Estimates, from a fitted model

Columns: ML-estimated direct band-gap energy [eV]; ML-estimated static dielectric constant
Al0.73In0.27P is 2.6 10.3
Rb2Pd0.97Pt0.03C2 is 2.6 9.9
MoP6RhN13 is 2.6 10.2
Cs2AgBiBr2.73I3.27 is 2.2 12.5
Si(Zn2S3)2 is 3.8 9.0
samarium orthoantimonate is 4.6 14.4
WS0.97Se1.03 is 1.8 11.9
Sm0.25Lu0.75N is 1.4 48.1